Estimates, from a fitted model

Columns: ML-estimated c lattice parameter [Å]; ML-estimated energy of formation [eV/atom]; ML-estimated Debye temperature θ_D [K]; ML-estimated atomic volume Ω [Å³/atom]
I4/mmm TbBe2Pt5: 9.33 -0.8 291 14.63
P-6m2 MgAs4Ir6: 4.421 -0.33 265 15.37
P-62m HfOsSi: 3.594 -0.9 350 15.58
Ca3TlIrO6 (No. 167): 12.72 -2.2 332 13.25
Ga3.72HoCu8.28 (No. 139): 8.47 -0.24 334 13.71
R-3c Fe2Se3O12: 18.25 -1.0 377 13.59
LaBiAg (No. 194): 9.12 -0.71 196 27.9
Ru0.0813Mo0.7317Zr0.034B2 (No. 191): 6.61 -0.39 741 8.71